Predictions of a model fitted to DFT for possibly hypothetical materials (not calculations)

(111̄)-oriented CdRa₃ surface in P2 by an ML model of the study of adsorption in HSE06+D4 (starting from r2SCAN+rVV10's structures) → adsorption energy of O by HSE06+D4 -2.18 eV
(011)-oriented Ti₁₀ScLa₃N₁₃ surface in Amm2 by ML-RPBE → adsorption energy of H by RPBE -0.73 eV
Yb5Fe2BiAu3Se in Pmn21, (100) surface by ML-r2SCAN → adsorption energy of NH3 by r2SCAN -0.94 eV
(001)-oriented Sn₂CoTb surface in Pbam by an ML model of the study of adsorption in HSE06 (starting from r2SCAN+rVV10's structures) → adsorption energy of CO by HSE06 -1.87 eV
(001)-oriented Al₃V₄Ti₂C₃ surface in C2/c by ML-RPBE → adsorption energy of C by RPBE 1.33 eV
BaTe (barium monotelluride) in Pnma, (100) surface plane by ML-RPBE → adsorption energy of OH by RPBE 0.57 eV
Sc4As3Se in Cmmm, (010) surface by an ML model of the study of adsorption in HSE06 (starting from r2SCAN's structures) → adsorption energy of H by HSE06 0.65 eV
(011̄)-oriented CuFeV surface in P1̄ by ML-RPBE → adsorption energy of CO by RPBE -1.65 eV
(221)-oriented RuCu₂O₅ surface in Cmmm by ML-RPBE → adsorption energy of H by RPBE -1.33 eV
Hf12V3Pd9Se7 in I-42m, (102) surface by ML-RPBE → adsorption energy of H by RPBE -0.70 eV
(110)-oriented Co₅Se₄ surface in I4/m by an ML model of the study of adsorption in HSE06+D4 (starting from r2SCAN's structures) → adsorption energy of CH3 by HSE06+D4 0.92 eV
(0001)-oriented CoIn₂GeTe₃Se surface in R3̄m by ML-r2SCAN → adsorption energy of CO by r2SCAN -0.16 eV
(010)-oriented Sc₂B₃C surface in Imm2 by ML-RPBE → adsorption energy of H by RPBE -0.99 eV
(0001)-oriented AlMn₃Lu₂ surface in R3̄m by ML-RPBE → adsorption energy of O by RPBE -2.16 eV
ScHf3C3N in I4mm, (101) surface by ML-r2SCAN → adsorption energy of H by r2SCAN -0.89 eV
Ca2TaAl12GePt7 in R3m, (0001) surface by an ML model of the study of adsorption in HSE06 (starting from r2SCAN's structures) → adsorption energy of CH3 by HSE06 0.25 eV
(100)-oriented TiBiO₃ surface in Pnma by ML-r2SCAN → adsorption energy of H by r2SCAN -0.40 eV
(101̄0)-oriented Zr₃SiN₂ surface in P6₃/mmc by ML-r2SCAN → adsorption energy of N by r2SCAN -1.58 eV
(001)-oriented OsCu₂₁Ta₂O₃₆ surface in P2₁ by ML-RPBE → adsorption energy of H by RPBE -1.43 eV
(101̄4)-oriented TcZr₂N surface in R3̄m by an ML model of the study of adsorption in HSE06 (starting from r2SCAN's structures) → adsorption energy of O by HSE06 -2.28 eV
(110)-oriented AlTi₃C surface in Pm3̄m by ML-RPBE → adsorption energy of H by RPBE -0.90 eV
(001)-oriented Hg₂Co₄Mg₅ surface in I4/mmm by ML-r2SCAN → adsorption energy of Cl by r2SCAN -0.67 eV
Zn4OTe3 in P-43m, (100) surface by ML-r2SCAN → adsorption energy of F by r2SCAN -0.07 eV
(101̄4)-oriented TaTiC₂ surface in R3̄m by ML-RPBE → adsorption energy of H by RPBE 0.18 eV
MnPd5 in Cmmm, (201) surface by ML-RPBE → adsorption energy of H by RPBE -0.37 eV
(110)-oriented SnAl₂Te surface in I4̄2d by ML-RPBE → adsorption energy of H by RPBE 0.00 eV
(0001)-oriented Ir₄Hf₃Na surface in R3̄m by ML-RPBE → adsorption energy of Cl by RPBE -1.55 eV
(110)-oriented La₅C₂Zn₆ surface in C2/m by ML-r2SCAN → adsorption energy of O by r2SCAN -2.69 eV
(211)-oriented PdSm₂BaO₅ surface in P4/mbm by ML-r2SCAN → adsorption energy of O by r2SCAN 0.91 eV
indium beta-alumina (Al₁₁InO₁₇), (101̄2) surface plane by an ML model of the study of adsorption in HSE06+D4 (starting from r2SCAN+rVV10's structures) → adsorption energy of O by HSE06+D4 0.51 eV
(101̄1)-oriented Mg₂SrP₂ surface in P3̄m1 by ML-RPBE → adsorption energy of NH2 by RPBE 0.80 eV
(010)-oriented SnZn₂N₃ surface in Cmc2₁ by ML-RPBE → adsorption energy of H by RPBE -1.38 eV